Throughout this document, values are a machine-learned model's estimates of what the named functional would produce, not calculations or measurements. Some random noise has been added.

The estimated DFT-HSE06 prediction for the binding energy (positive if they attract) (between neutral defects) of Ag on Si's site next to As on Si's site in 3C-SiC (F-43m) is about 2.1 eV.
Density functional theory with estimated DFT-HSE06 puts the neutral-pair binding energy for a single Sc adatom directly beside the Ni adatom in ML MoTe2 at about 2.16 eV.
This section concerns a substitutional carbon impurity at the tin site adjacent to a substitutional scandium impurity at the tin site (C_{Sn}–Sc_{Sn}) in rutile tin dioxide (#136), whose binding energy for neutral pair from neutral constituents (isolated defects minus complex) in estimated DFT-HSE06 is 0.3 eV.
Estimated DFT-HSE06 | a Cr interstitial next to the F vacancy (Cr(i)–V(F)) in cubic calcium fluoride | binding energy (positive if they attract) (between neutral defects) | 0.9 eV
For the pair binding energy (positive if bound) for neutral defects for a complex of a Pt interstitial defect and a Ta interstitial defect in hexagonal La2O3, the estimated DFT-HSE06 value is 1.9 eV.
With estimated DFT-HSE06, the E_bind for neutral pair from neutral constituents (positive = bound) for the carbon interstitial next to the titanium interstitial in beta-Si₃N₄ is 3.8 eV.
Question: For interstitial sodium paired with beryllium replacing cadmium in cadmium telluride (CdTe), what is the binding energy of the complex (neutral pair from neutral constituents, > 0 is attractive) in estimated DFT-HSE06? Answer: 0.3 eV.
Estimated DFT-HSE06 puts the binding energy (positive if they attract) (between neutral defects) for H on As's site next to interstitial Zr in cubic BAs (F-43m) at about 3.9 eV.
The estimated DFT-HSE06 result for the binding energy Eb (energy released on pairing) for neutral defects of the complex formed by sulfur at the oxygen position and the vanadium interstitial in rutile germanium(IV) oxide is 0.2 eV.
Based on estimated DFT-HSE06, the E_bind (neutral defects, positive if bound) for the Na–Pd complex (Na_i–Pd_Ga) in GaP (gallium phosphide) is estimated at 1.0 eV.
If you need the pair binding energy for neutral defects (isolated defects minus complex) for the complex formed by an indium atom occupying a tungsten lattice site and a nitrogen atom occupying a selenium lattice site (In_{W}–N_{Se}) in 2H-tungsten diselenide, estimated DFT-HSE06 gives 0.3 eV.
Next is Cl on F's site next to interstitial Pt in CaF2 (Fm-3m), where estimated DFT-HSE06 puts the binding energy of the complex (positive means attraction) for neutral pair from neutral constituents at 0.7 eV.
